Estimated by a model fitted to DFT

Within surrogate r²SCAN+rVV10, Sn(101) (I4₁/amd) on a SrCaSi(100) (Pnma) substrate (remark: this method failed a lab check: work of separation) is found to have a work of separation of 1.48 J/m². ZrB₂(0001) (P6/mmm) on an AcH₂(111) (Fm3̄m) substrate was studied in surrogate r²SCAN+rVV10, where its work of separation equals 2.78 J/m². Within surrogate r²SCAN+rVV10, P63/mmc Zr3Al3C5(0001) on Fm-3m NdTe(100) is found to have a work of separation of 1.28 J/m². InTe(100) (Fm3̄m) on a Fe₂B(101) (I4/mcm) substrate was studied in surrogate r²SCAN+rVV10, where its work of separation equals 1.61 J/m². Within surrogate r²SCAN+rVV10, HfB₂(101̄1) (P6/mmm) on an Y₅Ge₃(101̄0) (P6₃/mcm) substrate is found to have a work of separation of 3.1 J/m². Au(110) (Fm3̄m) on a LaMg₂(111) (Fd3̄m) substrate was studied in surrogate r²SCAN+rVV10, where its work of separation equals 3.32 J/m². DyH₂(111) (Fm3̄m) on an InGaSb₂(001) (P4̄m2) [zincblende (100)] substrate was studied in surrogate r²SCAN+rVV10 (remark: this method failed a lab check: work of separation), where its work of separation equals 1.2 J/m². Within surrogate r²SCAN+rVV10, SrZrO₃(001) (Pnma) on a CsPbCl₃(100) (Pm3̄m) substrate is found to have a work of separation of 0.87 J/m². Within surrogate r²SCAN+rVV10, Hf₅Si₃(0001) (P6₃/mcm) on a Ge(111) (Fd3̄m) substrate (remark: this method failed a lab check: work of separation) is found to have a work of separation of 2.91 J/m². TbZn(110) (Pm3̄m) on a GaAs(110) (F4̄3m) substrate was studied in surrogate r²SCAN+rVV10 (remark: this method failed a lab check: work of separation), where its work of separation equals 1.84 J/m². Within surrogate r²SCAN+rVV10, Au(110) (Fm3̄m) on a SrMg₂Sb₂(0001) (P3̄m1) substrate (remark: this method failed a lab check: work of separation) is found to have a work of separation of 1.91 J/m². Within surrogate r²SCAN+rVV10, LaOF(101) (P4/nmm) on a Mg₂Ge(110) (Fm3̄m) substrate is found to have a work of separation of 0.92 J/m².